Rough figures, taken from calculations and perturbed at random.

The approximate hybrid DFT (HSE06) number for the binding energy Eb (neutral pair from neutral constituents, positive means attraction) of a complex of a fluorine self-interstitial and a fluorine self-interstitial (F(i)–F(i)) in cubic CaF2 (calcium fluoride) (Fm-3m) is about 0.6 eV.
The entry for Zr(i) diffusion in zinc blende GaAs (F-43m, singly positive, unpaired electrons: 3) (remark: If the spin changes on the way, to 1 unpaired electrons, the barrier in r2SCAN could be as low as 1.26 eV) records the approximate hybrid DFT (HSE06) 3D migration barrier as about 2.13 eV.
With approximate DFT (r2SCAN), the segregation energy at the most favourable site for Ga in Ti at 750 K is -0.2 eV.
Estimated barrier height ΦBn for single-layer MoS2 supported on Pb(100) (remark: this method failed a lab check: a barrier's change between two contacts, against spectra) (approximate r2SCAN+rVV10 with HSE06 band edges): about 0.47 eV.
The electron barrier from PbSnO3 into BaTiO3 that approximate dielectric-dependent hybrid with spin–orbit coupling assigns to PbSnO3/BaTiO3 on BaTiO3(001) (remark: this method failed a lab check: barrier for electrons) is about 0.0 eV.
According to approximate r2SCAN (VASP, on a learned potential's structure, cutoff ev: 450, mesh ang: 32), the segregation energy normalised per defect for a Σ5(210) grain boundary in Cu with C in hole 1 equals -0.67 eV.
Approximate r2SCAN+rVV10 with HSE06 band edges puts the electron barrier from PbCl2 into InP for F-43m InP(110)/Pnma PbCl2(100) at about -1.08 eV.
In approximate hybrid DFT (HSE06), the (-1/0) acceptor level below the conduction band associated with S on C's site in C (Fd-3m) is 0.74 eV.
The hole barrier from HfS2 into CdTe obtained with approximate r2SCAN+rVV10 with HSE06 band edges for P-3m1 HfS2(0001)/F-43m CdTe(110) is -1.89 eV.
This section concerns F on O's site next to a vacancy of Y in cubic Y2O3 (Ia-3), whose binding energy Eb (neutral pair from neutral constituents, positive means attraction) in approximate hybrid DFT (HSE06) is 4.28 eV.
For a complex of a hafnium monovacancy and hydrogen at an interstitial site (V(Hf)–H(i)) in monoclinic HfO2 (P21/c) (remark: the host may rearrange around v_Hf–H_i(+1); the host may rearrange around v_Hf(0)), the binding energy Eb (V(Hf) (q = 0) + H(i) (q = +1) ⇌ (V(Hf)–H(i)) (q = +1), positive means attraction) at the approximate hybrid DFT (HSE06) level of theory is about 0.52 eV.
The predicted metastable (-1/0) acceptor level below the conduction band for a complex of strontium replacing lanthanum and an aluminum monovacancy (Sr(La)–V(Al)) in rhombohedral AlLaO3 (R-3c) (remark: the host may rearrange around Sr_La–v_Al(0)), using approximate hybrid DFT (HSE06), is about 3.72 eV.
The lowest energy found at a separation of 4.2 Å relative to the nearest-neighbor pair (charge state +2) obtained with approximate DFT (r2SCAN) for a complex of fluorine replacing oxygen and zirconium replacing scandium (F(O)–Zr(Sc)) in cubic Sc2O3 (Ia-3) is about -0.5 eV.
